Within ML-r²SCAN, the (12-32) surface of platinum selenide Pt2Se [R-3m, No. 166] is found to have a surface energy of 0.7 J/m2.
Within ML-r2SCAN+rVV10, the (01-12) KLuMg6Se2S6 surface [P-3m1, No. 164] is found to have a surface energy of 0.7 J/m2.
The (11-20) surface of gold (Au) [R-3m, No. 166] was studied in ML-r2SCAN+rVV10, where its surface energy equals 1.2 J/m2.
Within ML-r²SCAN, the (211) surface of Ni [Im-3m] is found to have a surface energy of 2.5 J/m2.
The (1 1 0) surface of Nb-Cr-Mn compound NbCrMn4 [F-43m, No. 216] was studied in ML-r²SCAN, where its surface energy equals 2.1 J/m2.
Within ML-r²SCAN, the (1 1 -1) Ca5Si2P6 surface [C2/c, No. 15] is found to have a surface energy of 0.7 J/m2.
Within ML-r2SCAN+rVV10, the (0 0 1) surface of titanium silver oxide Ti3AgO [Cmcm, No. 63] is found to have a surface energy of 2.1 J/m2.
the (0 0 1) SrPbCl2F2 surface [P4mm, No. 99] was studied in ML-r²SCAN, where its surface energy equals 0.2 J/m2.